compound; symmetry; system; method; formation energy of a close antisite pair [eV]
trigonal ScIn3O3; No. 162; (Sc_In + In_Sc) defect complex, charge: 0; ML-r2SCAN meta-GGA; 2.3
hexagonal ZrAgIn; No. 194; (In_Ag + Ag_In) defect complex, charge: 0; ML-r2SCAN meta-GGA; 0.4
tetragonal BaAl4; No. 139; (Al_Ba + Ba_Al) defect complex, charge: 0; ML-r2SCAN meta-GGA; 4.2
monoclinic strontium diazenide; No. 15; (Sr_N + N_Sr) defect complex, charge: 0; ML-r2SCAN meta-GGA; 7.3
hexagonal HfFe3; No. 194; (Fe_Hf + Hf_Fe) defect complex, charge: 0; ML-r2SCAN meta-GGA; 2.2
trigonal GeAs4S7; No. 164; (As_Ge + Ge_As) defect complex, charge: 0; ML-r2SCAN+rVV10; 0.0
orthorhombic SrC5O11; No. 62; (Sr_C + C_Sr) defect complex, charge: 0; ML-r2SCAN meta-GGA; 4.9
TiCo2; P63/mmc; Co and Ti on each other's sites, charge: 0; ML-r2SCAN meta-GGA; 0.8
tetragonal TiTaC2; No. 141; (Ti_C + C_Ti) defect complex, charge: 0; ML-r2SCAN meta-GGA; 11.2
orthorhombic LaFe; No. 63; (La_Fe + Fe_La) defect complex, charge: 0; ML-r2SCAN meta-GGA; 2.4
triclinic Sr3Si2B6O16; No. 2; (B_Si + Si_B) defect complex, charge: 0; ML-r2SCAN meta-GGA; 0.8
cubic Mn2OSi; No. 216; (Mn_O + O_Mn) defect complex, charge: 0; ML-r2SCAN meta-GGA; 4.1